Learned estimates of DFT results for possibly hypothetical materials (not calculations):

Formula  Theory  Remark  Electron barrier [eV]
RuSb–F-terminated diamond(100) interface  ML-r²SCAN with HSE06 band edges  this method failed a lab check  1.61
Mo₃S₄–GaAs(100) interface  ML-r²SCAN with HSE06 band edges  this method failed a lab check  0.79
AuGa₂–4H-SiC(000-1) interface  ML-r²SCAN with HSE06 band edges  this method failed a lab check  2.32
NiSi2 on Ge(110)  ML-r²SCAN with HSE06 band edges  this method failed a lab check  0.54
ScSb on Ge(110)  ML-r²SCAN with HSE06 band edges  this method failed a lab check  0.49
NbSn2 on H-terminated diamond(111)  ML-r²SCAN with HSE06 band edges  this method failed a lab check  4.88
Ta₃Si₂–diamond(111) interface  ML-r²SCAN with HSE06 band edges  this method failed a lab check  4.23
PtSn₂–BeTe(001) interface  ML-r²SCAN with HSE06 band edges  this method failed a lab check  1.85
TiB₂–AlAs(110) interface  ML-r²SCAN with HSE06 band edges  this method failed a lab check  0.70
ZrIr2 on Ga2AsP(001)  ML-r²SCAN with HSE06 band edges  this method failed a lab check  0.82
LaRh₃–InP(100) interface  ML-r²SCAN with HSE06 band edges  this method failed a lab check  0.18
Ti₃Ir–AlGaN₂(10-10) interface  ML-r²SCAN with HSE06 band edges  this method failed a lab check  1.53
LaCo₅–GaN(000-1) interface  ML-r²SCAN with HSE06 band edges  this method failed a lab check  1.18
LaPd₃–AlGaN₂(0001) interface  ML-r²SCAN with HSE06 band edges  this method failed a lab check  1.54
Ag3Sn on O-terminated diamond(001)  ML-r²SCAN with HSE06 band edges  this method failed a lab check  2.96
Lu5Si3 on Si(110), with segregated Se  ML-r²SCAN with HSE06 band edges  this method failed a lab check  0.30
PtSn on BAs(001)  ML-r²SCAN with HSE06 band edges  this method failed a lab check  1.39
SrSi–InP(100) interface  ML-r²SCAN with HSE06 band edges  this method failed a lab check  0.07
NiSi₂–GaN(000-1) interface  ML-r²SCAN with HSE06 band edges  this method failed a lab check  0.06
Zr₅Si₃–GaN(000-1) interface  ML-r²SCAN with HSE06 band edges  this method failed a lab check  0.75
Ni₅Ga₃–6H-SiC(000-1) interface  ML-r²SCAN with HSE06 band edges  this method failed a lab check  1.02
ZrIr₂–GaAs(100) interface  ML-r²SCAN with HSE06 band edges  this method failed a lab check  0.45
K–β-Ga₂O₃(100) interface  ML-r²SCAN with HSE06 band edges  this method failed a lab check  -0.05
ZrIr2 on InP(001)  ML-r²SCAN with HSE06 band edges  this method failed a lab check  0.28
EuSi₂–Si(110) interface  ML-r²SCAN with HSE06 band edges  this method failed a lab check  0.62
MgIr₂–AlGaN₂(000-1) interface  ML-r²SCAN with HSE06 band edges  this method failed a lab check  2.06
RhSn–3C-SiC(100) interface  ML-r²SCAN with HSE06 band edges  this method failed a lab check  0.77
CuS–SiGe(110) interface  ML-r²SCAN with HSE06 band edges  this method failed a lab check  0.58
RuSb–ZnO(10-10) interface  ML-r²SCAN with HSE06 band edges  this method failed a lab check  0.18
HfRh₃–Ge(110) interface  ML-r²SCAN with HSE06 band edges  this method failed a lab check  0.60
ZrNi–Ga₂AsP(001) interface  ML-r²SCAN with HSE06 band edges  this method failed a lab check  0.90
NiB–β-Ga₂O₃(-201) interface  ML-r²SCAN with HSE06 band edges  this method failed a lab check  0.15